{"formula": "Ba2LaFeO6", "sg": "R3", "xc": "ML-r²SCAN+U", "remark": "without LO-TO splitting", "top optical phonon [cm-1]": 682}
{"formula": "BaCuPd2F8", "sg": "P-1, #2", "xc": "ML-DFT-r2SCAN", "remark": "without LO-TO splitting", "top optical phonon [cm-1]": 529}
{"formula": "NaCrO2", "sg": "P6_3/mmc, #194", "xc": "ML-r²SCAN+U", "remark": "without LO-TO splitting", "top optical phonon [cm-1]": 622}
{"formula": "Bi2O2S", "sg": "P6_3/mmc, #194", "xc": "ML-DFT-r2SCAN", "remark": "without LO-TO splitting", "top optical phonon [cm-1]": 466}